Output of a DFT surrogate for real and hypothetical materials (not simulated directly)

ML-r2SCAN with HSE06 band edges gives N-site O (ON) in Li8N2Te (#109) (Δμ at the growth limit of lowest defect ΔH_f) (remark: further charges may be stable) a formation energy in the +1 charge state with the Fermi level at the valence band maximum of -1.4 eV.
ML-DFT (r2SCAN) gives Cs2Hg(CO3)2 (C2/m) an E_coh of 4.6 eV/atom.